| formula | symmetry | method | shear modulus [GPa] |
|---|---|---|---|
| Ca2PF | I41/amd | ML-DFT-r2SCAN | 37.0 |